Surrogate-model predictions

cubic Co2FeAl (111) on top of cubic HfW2 (111) by surrogate r²SCAN+rVV10 -> work of separation per unit area 4.79 J/m2
cubic TiN (100) on top of rhombohedral Ba2BiSbO6 (01-12) by surrogate r²SCAN+rVV10 (remark: this method failed a lab check: work of separation) -> work of separation per unit area 0.9 J/m2
Pnnm CrB4(101) on P4/nmm WO3(001) by surrogate r²SCAN+rVV10 (remark: this method failed a lab check: work of separation) -> work of separation per unit area 1.5 J/m2
CuAu (101)/Na2O (110) interface by surrogate r²SCAN+rVV10 (remark: this method failed a lab check: a work of adhesion's change between two substrates) -> interface separation energy 1.01 J/m2
hexagonal NbAu2 (10-10) on top of orthorhombic BiTi8O7 (010) by surrogate r²SCAN+rVV10 -> work of separation per unit area 3.03 J/m2
Fm-3m Al(110) on C2/c NdB3O6(10-1) by surrogate r²SCAN+rVV10 (remark: this method failed a lab check: work of separation) -> work of separation per unit area 0.68 J/m2
hexagonal MoN (10-10) on top of tetragonal MgSiAs2 (001) by surrogate r²SCAN+rVV10 (remark: this method failed a lab check: work of separation) -> work of separation per unit area 2.18 J/m2
orthorhombic Pd3Te2 (010) on top of monoclinic ZrS3 (001) by surrogate r²SCAN+rVV10 (remark: this method failed a lab check: work of separation) -> work of separation per unit area 0.61 J/m2
rhombohedral Ba2NF (10-14) on top of orthorhombic LaInO3 (001) by surrogate r²SCAN+rVV10 -> work of separation per unit area 1.01 J/m2
cubic ZrN (100) on top of cubic Rh (111) by surrogate r²SCAN+rVV10 -> work of separation per unit area 3.59 J/m2
orthorhombic SrCaGe (001) on top of monoclinic SnNb2O6 (100) by surrogate r²SCAN+rVV10 -> work of separation per unit area 1.47 J/m2
tetragonal MoSi2 (001) on top of cubic BaNbO3 (100) by surrogate r²SCAN+rVV10 -> work of separation per unit area 1.85 J/m2
hexagonal ZrB2 (10-11) on top of cubic ZnTe (100) by surrogate r²SCAN+rVV10 (remark: this method failed a lab check: work of separation) -> work of separation per unit area 1.31 J/m2
Pm-3m RuAl(100) on Fm-3m Cu(100) by surrogate r²SCAN+rVV10 -> work of separation per unit area 3.85 J/m2
rhombohedral Sr3P2O8 (01-12) on top of cubic Y2O3 (110) by surrogate r²SCAN+rVV10 -> work of separation per unit area 1.44 J/m2
Cr (110)/SnO2 (110) interface by surrogate r²SCAN+rVV10 (remark: this method failed a lab check: a work of adhesion's change between two substrates) -> interface separation energy 2.86 J/m2
cubic NdCd (111) on top of hexagonal BeO (0001)A by surrogate r²SCAN+rVV10 (remark: this method failed a lab check: work of separation) -> work of separation per unit area 2.22 J/m2
P6422 TaSi2(10-10) on Fm-3m Mg2Sn(110) by surrogate r²SCAN+rVV10 (remark: this method failed a lab check: work of separation) -> work of separation per unit area 1.86 J/m2
Sc (0001)/W2B (101) interface by surrogate r²SCAN+rVV10 (remark: this method has passed no lab check, and failed one on pairs that react) -> interface separation energy 4.54 J/m2
Pm-3m CoGa(110) on F-43m AlP(110) by surrogate r²SCAN+rVV10 (remark: this method failed a lab check: work of separation) -> work of separation per unit area 1.72 J/m2
monoclinic Pt3Si (11-1) on top of cubic TaIr3 (111) by surrogate r²SCAN+rVV10 -> work of separation per unit area 4.8 J/m2
P63/mmc NiSb(0001) on C2/c MgGeO3(11-1) by surrogate r²SCAN+rVV10 (remark: this method failed a lab check: work of separation) -> work of separation per unit area 1.83 J/m2
tetragonal LiOH (001) on top of tetragonal PrOCl (001) by surrogate r²SCAN+rVV10 -> work of separation per unit area 0.2 J/m2
Im-3m Cr(110) on Pm-3m YPd3(100) by surrogate r²SCAN+rVV10 -> work of separation per unit area 3.9 J/m2
orthorhombic NiSb2 (110) on top of hexagonal Ti3AlC2 (0001) by surrogate r²SCAN+rVV10 -> work of separation per unit area 3.69 J/m2
tetragonal RuO2 (101) on top of cubic Co (111) by surrogate r²SCAN+rVV10 -> work of separation per unit area 3.04 J/m2
hexagonal Co (10-10) on top of cubic ZrIr3 (100) by surrogate r²SCAN+rVV10 -> work of separation per unit area 4.61 J/m2
P4/mbm Ta3B2(110) on Pnma YF3(010) by surrogate r²SCAN+rVV10 (remark: this method failed a lab check: work of separation) -> work of separation per unit area 1.09 J/m2
tetragonal NbTe4 (110) on top of monoclinic MgV2O6 (10-1) by surrogate r²SCAN+rVV10 (remark: this method failed a lab check: work of separation) -> work of separation per unit area 0.35 J/m2
La(111) on Ti-ended Ti5Si3(10−11) (Mn5Si3 structure) by surrogate r²SCAN+rVV10 (remark: this method has passed no lab check, and failed one on pairs that react) -> interface separation energy 2.6 J/m2
P-4m2 InGaAs2(100) [zincblende (110)] on F-43m AlAs(110) by surrogate r²SCAN+rVV10 -> work of separation per unit area 1.75 J/m2
cubic LaBi (100) on top of trigonal La2O3 (0001) by surrogate r²SCAN+rVV10 (remark: this method failed a lab check: work of separation) -> work of separation per unit area 0.96 J/m2